Properties predicted by machine learning for possibly hypothetical materials (not calculations)

ML-r2SCAN+rVV10 shifted to the HSE06 gap run on Rb2AgYCl6 in P2_1/c, no. 14 finished: onset of direct absorption at 1 per μm = 5.59 eV
ML-r2SCAN shifted to the HSE06 gap + spin-orbit coupling run on La3O3(AsO4) in R3m, no. 160 finished: onset of direct absorption at 1 per μm = 5.26 eV